Machine-learning estimates, not calculations

At the ML-estimated HSE06 hybrid DFT level, the Ge–Mn complex (Ge_Ga–Mn_i) in wurtzite GaN (remark: shallow levels aren't counted) shows a transition level ε(2+/+) measured from the VBM of 1.8 eV.
According to ML-predicted HSE06 hybrid DFT, the Li–N complex (Li_Zn–N_i) in zincite (OZn) has a complex binding energy ((Li_Zn-N_i)[-] from Li_Zn[-] + N_i[0], positive means attraction) of 0.54 eV.
According to estimated r2SCAN meta-GGA, Cr_i diffusion in HfO2 [#29] (polar orthorhombic, q = +6) has a migration barrier of 2.23 eV.
At the ML-predicted HSE06 hybrid DFT level, the C–Nb complex (CN–NbSi) in beta-N4Si3 [#176] (remark: shallow levels aren't counted) shows a transition level ε(2+/+) measured down from the CBM of 5.34 eV.
According to surrogate r2SCAN meta-GGA, Sn_i diffusion in GaP [#216] (zinc-blende, q = 0) has a migration barrier of 0.88 eV.
At the ML-HSE06 hybrid DFT level, the Be–Mo complex (BeAl–MoAl) in wurtzite AlN [#186] (remark: shallow levels aren't counted) shows a transition level ε(+/0) measured down from the CBM of 3.16 eV.
According to surrogate HSE06 hybrid DFT, N on S's site next to Sc on W's site in 2H-WS2 [P63/mmc] has a complex binding energy (neutral pair from neutral constituents, positive means attraction) of 0.6 eV.
According to surrogate HSE06 hybrid DFT, the Ge–K complex (GeSn–KSn) in alpha-OSn [#129] has a complex binding energy (neutral pair from neutral constituents, positive means attraction) of 0.15 eV.